| Crystal | Symmetry | Functional | v_F,rms [×10⁵ m/s] |
|---|---|---|---|
| In9Co2Ca | P6/mmm, #191 | ML-DFT-r2SCAN | 6.0 |
| Ir4LaCa | F-43m, #216 | ML-DFT-r2SCAN | 2.7 |
| GaTaY2 | P4/mmm, #123 | ML-DFT-r2SCAN | 4.2 |
| Au2SrCa2 | Immm, #71 | ML-DFT-r2SCAN | 5.5 |